Bi2AsSe2 in C2/m, (20-1) surface by ML-DFT (r2SCAN) -> IP 4.40 eV
junction between BaHf0.5Ge0.5O3 and Ca0.5Pb0.5Sn0.5Ti0.5O3, coherently strained to (001)-oriented Ca0.5Pb0.5Sn0.5Ti0.5O3 by an ML model of a dielectric-dependent hybrid + SOC (remark: this method failed a lab check) -> ΔE_v (BaHf0.5Ge0.5O3 relative to Ca0.5Pb0.5Sn0.5Ti0.5O3) -1.42 eV
As2MgSe4(001) slab in No. 12, from the bulk band edges by ML-r2SCAN+rVV10 -> IP 5.30 eV
AlGaSe3 in No. 156 by ML-evGW0 -> estimated VBM–CBM gap 2.28 eV
Au(110) (Fm-3m)/SnO(001) (P4/nmm) interface by ML-r2SCAN+rVV10 with HSE06 band edges (remark: this method failed a lab check) -> n-type SBH -0.21 eV
Zn(0001)–single-layer SnSe interface by ML-r2SCAN+rVV10 with HSE06 band edges (remark: this method failed a lab check) -> n-type SBH 0.70 eV
MgO4RaTi in No. 74 by ML-DFT (r2SCAN) -> isotropic average of the lattice thermal conductivity tensor at room temperature without isotopic disorder (phonon Boltzmann equation, r2SCAN meta-GGA) 3.00 W m⁻¹ K⁻¹
amorphous Co64In18Fe18 by ML-DFT (r2SCAN) (remark: a learned potential made the glass) -> ΔE_f 0.15 eV/atom
GeNa2Te4U(001) slab in No. 10, from the bulk band edges by ML-hybrid DFT (HSE06) -> IP 3.83 eV
CsF3Li2 in No. 60 by ML-r2SCAN+rVV10 (remark: without LO-TO splitting) -> highest phonon wavenumber at q = 0 (without LO–TO splitting) 626 cm-1
AlB3O6(201) slab in No. 29, from the bulk band edges by ML-hybrid DFT (HSE06) -> IP 9.18 eV
a-Gd0.7Mg0.3O1.35/GaN gate stack by ML-r2SCAN with hybrid band edges (remark: a learned potential made the glass; this method failed a lab check) -> conduction band offset (Gd0.7Mg0.3O1.35 relative to GaN) 1.33 eV